# Estimates from a network trained on simulations for materials that may not exist (not simulated directly)

According to ML-r2SCAN, Pt3Ru3Cr2 (No. 141) has an interband ε2 (2 eV) of 37.